Estimates for ideal, clean interfaces

When a LaNbO4(010)/MoSe2(0001) junction is calculated with estimated r²SCAN+rVV10, the work of separation is 0.33 J/m².
When a TlSbTe2(0001)/Ge(111) junction is calculated with estimated r²SCAN+rVV10, the work of separation is 0.57 J/m².
We ran estimated r²SCAN+rVV10 on Fm-3m NbN(100) on P63/mmc Ti3Al(10-10) and found that its work of separation is 3.44 J/m².
We ran estimated r²SCAN+rVV10 on Cmc21 Zn2PN3(100) on I4/mmm Ba2PbO4(110) and found that its work of separation is 1.19 J/m².
We ran estimated r²SCAN+rVV10 on a NaYS2(0001)/Mg3Sb2(0001) junction and found that its work of separation is 0.82 J/m².
We ran estimated r²SCAN+rVV10 on Pnnm Ti2Se(010) on Pm-3m LaMg(110) and found that its work of separation is 2.06 J/m².
When an InAs(110)/BiS2(10-1) junction is calculated with estimated r²SCAN+rVV10, the work of separation is 0.59 J/m².
We ran estimated r²SCAN+rVV10 on I41/amd WB(001) on Fm-3m Ag(100) and found that its work of separation is 2.5 J/m².